Estimates, from a fitted model

For each compound: ML-estimated bulk modulus B [gigapascals]; ML-estimated highest Raman-active frequency [cm-1]; ML-estimated Debye temperature Θ_D [K]; ML-estimated Young's modulus [gigapascals]
O₉SmV₃ | 72, 980, 359, 77
C₃Dy₄Se₂Si | 100, 840, 326, 140
Zn₀.₆₇Fe₀.₃₃Se | 56, 250, 249, 66
Al₂Fe₃NbO₁₀ | 180, 840, 608, 220
CsMgF3 | 44.4, 460, 324, 65
Mn1.81Ca0.19SnO4 | 152, 680, 473, 150
Tm3Cu3Si4 (I-43d) | 111, 380, 376, 170
K(RuGa3)4 | 96, 300, 310, 130
GdGa0.8Sc0.2O3 | 163, 720, 454, 190
MnF4 | 19.3, 690, 315, 42
Au2S4O11 | 17.4, 1200, 186, 24
Mo2S3I2O14 | 21.6, 1300, 237, 33
Al₉CaFe₂ | 93, 400, 496, 140
P2Se2O9 | 43.3, 1100, 399, 80
AuC3O3 | 17.8, 2100, 193, 23
B₅BiNiO₁₀ | 157, 1300, 645, 220